Estimated by a model fitted to DFT

Q: What does ML-r2SCAN+rVV10 give for PbFCl-type BaHBr(001) with an orthorhombic Rb₂PtS₂(001) overlayer?
A: The work of separation W_sep is 0.22 J/m2.

Q: What does ML-r2SCAN+rVV10 give for Pm-3m ZrRu(110) on F-43m ZnS(110) (remark: this method failed a lab check: work of separation)?
A: The work of separation W_sep is 2.29 J/m2.

Q: What does ML-r2SCAN+rVV10 give for P4/mbm Hf3Ge2(110) on Pm-3m ZrRu(100)?
A: The work of separation W_sep is 5.19 J/m2.

Task: estimate the ML-r2SCAN+rVV10 result for CsCl-type PrHg(111) with a C40 TaGe₂(101̄1) overlayer.
Answer: work of separation W_sep 2.53 J/m2

Task: estimate the ML-r2SCAN+rVV10 result for hexagonal Co(0001) with a hexagonal NbB₂(101̄1) overlayer.
Answer: work of separation W_sep 4.28 J/m2

Q: What does ML-r2SCAN+rVV10 give for orthorhombic Cr₃C₂(100) with a cubic YB₆(110) overlayer?
A: The work of separation W_sep is 4.04 J/m2.

Q: What does ML-r2SCAN+rVV10 give for rhombohedral CdCl₂(0001) with a trigonal CaSb₂O₆(112̄0) overlayer?
A: The work of separation W_sep is 0.24 J/m2.

Task: estimate the ML-r2SCAN+rVV10 result for MAX-phase Ti₂AlN(0001) with a C15 YNi₂(100) overlayer.
Answer: work of separation W_sep 4.06 J/m2